Estimated by a model fitted to DFT

crystal & functional & remark & W$_{sep}$ [J/m^2] \\
\hline
palladium(001) in contact with hafnium silicate (100) & estimated r2SCAN+rVV10 & this method failed a lab check: a work of adhesion's change between two substrates & 1.08 \\
LaZn$_5$(11$\bar{2}$1)/CaTi$_2$O$_4$(001) interface & estimated r2SCAN+rVV10 & - & 1.6 \\
Fd-3m ZnAl2S4(100) on F-43m BAs(100) & estimated r2SCAN+rVV10 & - & 1.71 \\
rhenium(0001)/Ba$_3$As$_2$O$_8$(01$\bar{1}$2) interface & estimated r2SCAN+rVV10 & this method failed a lab check: work of separation & 0.85 \\
LiGa(111)/Ti$_2$AlN(0001) interface & estimated r2SCAN+rVV10 & - & 2.49 \\
cubic niobium nitride (100)/zinc diselenide (100) interface & estimated r2SCAN+rVV10 & this method failed a lab check: work of separation & 1.43 \\
SRO(010)/trinickel silicide (100) interface & estimated r2SCAN+rVV10 & - & 3.52 \\
tantalum dioxide (100)/Cu$_3$Sn(100) interface & estimated r2SCAN+rVV10 & - & 0.81 \\
FeNi$_3$(100)/cubic carbon(110) interface & estimated r2SCAN+rVV10 & this method failed a lab check: work of separation & 4.69 \\
HfIr$_3$(111)/YGa$_2$(0001) interface & estimated r2SCAN+rVV10 & - & 3.7 \\
Fm-3m LiBr(100) on P63/mmc TlInS2(0001) & estimated r2SCAN+rVV10 & - & 0.2 \\
P4/nmm HfSiS(001) on P63/m Nb3Se4(11-20) & estimated r2SCAN+rVV10 & - & 0.47 \\
nickel(001) in contact with yttrium hexaboride (111) & estimated r2SCAN+rVV10 & this method has passed no lab check, and failed one on pairs that react & 3.46 \\
Cmcm FeAl6(001) on P-3m1 Ag2F(10-10) & estimated r2SCAN+rVV10 & - & 3.19 \\
titanium(10$\bar{1}$1)/zirconium digermanide (021) interface & estimated r2SCAN+rVV10 & - & 3.72 \\
hexagonal molybdenum ditelluride (0001)/LiC(011) interface & estimated r2SCAN+rVV10 & - & 0.31 \\
iron(110)/zirconium(0001) interface & estimated r2SCAN+rVV10 & - & 4.44 \\
R-3c Ni3C(10-14) on C2/m NbAs2(10-1) & estimated r2SCAN+rVV10 & - & 3.1 \\
TiAlN$_2$(001) [rock salt (100)]/tetragonal zirconia(100) interface & estimated r2SCAN+rVV10 & this method failed a lab check: work of separation & 2 \\
Au(001) on Ca-ended CaTiO3(010) (orthorhombic perovskite structure) & estimated r2SCAN+rVV10 & this method failed a lab check: a work of adhesion's change between two substrates & 0.94 \\
MgAg(100)/PtIn$_2$(111) interface & estimated r2SCAN+rVV10 & - & 1.62 \\
P42/mnm Ti2N(110) on Fm-3m BaS(100) & estimated r2SCAN+rVV10 & this method failed a lab check: work of separation & 1.26 \\
platinum(100)/tin(110) interface & estimated r2SCAN+rVV10 & - & 3.79 \\
zirconium silicate (100)/ScNiBi(110) interface & estimated r2SCAN+rVV10 & - & 1.75 \\